Formula	Symmetry	Functional	Result
ScMn6Ge6	P6/mmm	ML-r²SCAN, quasi-harmonic to first order	mean linear thermal expansion at 300 K by r2SCAN 12.4 10⁻⁶/K
GaSi6B3O18	P63/m	ML-DFT-r2SCAN	mean linear thermal expansion at 300 K 2.6 ppm/K
BaAl2Si2	P-3m1	ML-r²SCAN, quasi-harmonic to first order	mean linear thermal expansion at 300 K by r2SCAN 10.5 10⁻⁶/K
Sc2Si4O11	C2221	ML-DFT-r2SCAN	mean linear thermal expansion at 300 K 2.1 ppm/K
Y3Ir6Al2	Im-3m	ML-r²SCAN, quasi-harmonic to first order	mean linear thermal expansion at 300 K by r2SCAN 8.1 10⁻⁶/K
Pt3Al	P63/mmc	ML-r²SCAN, quasi-harmonic to first order	mean linear thermal expansion at 300 K by r2SCAN 9.4 10⁻⁶/K
PbThO3	Pbam	ML-DFT-r2SCAN	mean linear thermal expansion at 300 K 7.5 ppm/K
Ti2Al	P63/mmc	ML-DFT-r2SCAN	mean linear thermal expansion at 300 K 8.1 ppm/K
N5Ge3	P63/mcm	ML-r²SCAN+rVV10, quasi-harmonic to first order	mean linear thermal expansion at 300 K by r2SCAN 4.8 10⁻⁶/K
PuO2(SO4) (plutonyl sulfate)	P21/c	ML-r²SCAN+U	mean linear thermal expansion at 300 K 16.0 ppm/K
CaMg5SiO8	P1	ML-DFT-r2SCAN	mean linear thermal expansion at 300 K 10.5 ppm/K
Sc4GeSe3	I4/mmm	ML-r²SCAN, quasi-harmonic to first order	mean linear thermal expansion at 300 K by r2SCAN 12.3 10⁻⁶/K
NbC (niobium carbide)	Fm-3m	ML-r²SCAN, quasi-harmonic to first order	mean linear thermal expansion at 300 K by r2SCAN 6.5 10⁻⁶/K
Mg3Ni6Bi5	I-43d	ML-r²SCAN, quasi-harmonic to first order	mean linear thermal expansion at 300 K by r2SCAN 17.2 10⁻⁶/K
Sr4La3Pb2Au12	P4/mmm	ML-r²SCAN, quasi-harmonic to first order	mean linear thermal expansion at 300 K by r2SCAN 18.4 10⁻⁶/K
Y3Au3Sb4	I-43d	ML-r²SCAN, quasi-harmonic to first order	mean linear thermal expansion at 300 K by r2SCAN 13.7 10⁻⁶/K
LaTaB4	P6/mmm	ML-DFT-r2SCAN	mean linear thermal expansion at 300 K 6.0 ppm/K
Sc6WO12	R-3	ML-DFT-r2SCAN	mean linear thermal expansion at 300 K 7.2 ppm/K
YFe4Ge2	P42/mnm	ML-DFT-r2SCAN	mean linear thermal expansion at 300 K 12.0 ppm/K
Ga2S3 (gallium(III) sulfide)	I41/amd	ML-DFT-r2SCAN	mean linear thermal expansion at 300 K 11.0 ppm/K
Mg2TeSe	I-42d	ML-r²SCAN, quasi-harmonic to first order	mean linear thermal expansion at 300 K by r2SCAN 6.0 10⁻⁶/K
Ba2CoZn2Sb2O2	I4/mmm	ML-DFT-r2SCAN	mean linear thermal expansion at 300 K 16.5 ppm/K
CrCo3	P63/mmc	ML-r²SCAN, quasi-harmonic to first order	mean linear thermal expansion at 300 K by r2SCAN 12.5 10⁻⁶/K
SiTeS	Ibam	ML-r²SCAN+rVV10, quasi-harmonic to first order	mean linear thermal expansion at 300 K by r2SCAN 20.4 10⁻⁶/K
Zr2W3N6	P63/mcm	ML-r²SCAN, quasi-harmonic to first order	mean linear thermal expansion at 300 K by r2SCAN 4.8 10⁻⁶/K
LaNb3Ge2O13	Pmc21	ML-r²SCAN+rVV10, quasi-harmonic to first order	mean linear thermal expansion at 300 K by r2SCAN 4.7 10⁻⁶/K
BaSr2MgCu2	I-42m	ML-r²SCAN+rVV10, quasi-harmonic to first order	mean linear thermal expansion at 300 K by r2SCAN 18.5 10⁻⁶/K
KLaNb4Fe2O15	P21/c	ML-r²SCAN, quasi-harmonic to first order	mean linear thermal expansion at 300 K by r2SCAN 8.4 10⁻⁶/K
Sc6GeS3	I4mm	ML-r²SCAN, quasi-harmonic to first order	mean linear thermal expansion at 300 K by r2SCAN 11.8 10⁻⁶/K
Mg3CdSe4	I4/m	ML-r²SCAN, quasi-harmonic to first order	mean linear thermal expansion at 300 K by r2SCAN 8.5 10⁻⁶/K
MgTa2O6 (magnesium tantalate)	P42/mnm	ML-r²SCAN+U	mean linear thermal expansion at 300 K 6.2 ppm/K
TaIr4Zn	F-43m	ML-r²SCAN, quasi-harmonic to first order	mean linear thermal expansion at 300 K by r2SCAN 8.0 10⁻⁶/K